Surrogate-model predictions

Q: What does ML-HSE06 give for the (Ga_C + V_C) complex in 4H-carborundum (remark: shallow levels aren't counted)?
A: The double donor level (+/2+) above Ev is 0.47 eV.

Task: estimate the ML-HSE06 result for the (Li_B + Si_As) complex in cubic boron monoarsenide (remark: shallow levels aren't counted).
Answer: double acceptor level (2-/-) above Ev 1.22 eV

Q: What does surrogate HSE06 give for the (Lu_Ga + Mn_Ga) complex in hexagonal gallium mononitride (remark: shallow levels aren't counted)?
A: The double donor level (+/2+) above Ev is 0.39 eV.

Task: estimate the estimated HSE06 result for the complex formed by Hf replacing Al and the vanadium interstitial in wurtzite aluminium nitride (remark: shallow levels aren't counted).
Answer: transition level (3+/4+) above Ev 0.96 eV

Q: What does ML-HSE06 give for interstitial Li next to interstitial vanadium (V, which isn't a vacancy) in diamond-cubic Ge (Fd-3m) (remark: shallow levels aren't counted)?
A: The donor level (0/+) above Ev is 0.61 eV.

Q: What does ML-predicted HSE06 give for the (K_Hf + N_O) complex in monoclinic hafnium(IV) oxide (P21/c, #14) (remark: shallow levels aren't counted)?
A: The triple donor level (2+/3+) above Ev is 1.05 eV.

Task: estimate the surrogate HSE06 result for the (Be_Si + Br_O) complex in alpha-quartz silicon(IV) oxide (remark: shallow levels aren't counted).
Answer: donor level (0/+) above Ev 1.75 eV

Q: What does ML-HSE06 give for F on O's site next to Sr on Be's site in wurtzite BeO (P63mc) (remark: shallow levels aren't counted)?
A: The transition level (3-/-) above Ev is 8.7 eV.

Q: What does ML-estimated HSE06 give for the (F_O + Nb_Zn) complex in wurtzite zinc monoxide (P63mc, #186) (remark: shallow levels aren't counted)?
A: The triple donor level (2+/3+) above Ev is 1.51 eV.

Task: estimate the ML-HSE06 result for the (In_Al + In_Al) complex in sapphire (aluminum(III) oxide) (remark: shallow levels aren't counted).
Answer: donor level (0/+) above Ev 0.31 eV

Task: estimate the ML-predicted HSE06 result for the (Ti_Zr + Co_i) complex in monoclinic hafnium zirconate (HfZrO4) (Pc, #7) (ordered alloy) (remark: shallow levels aren't counted).
Answer: acceptor level (-/0) above Ev 4.33 eV

Q: What does ML-predicted HSE06 give for the (Si_P + Zn_In) complex in zinc-blende indium monophosphide (remark: shallow levels aren't counted)?
A: The donor level (0/+) above Ev is 0.1 eV.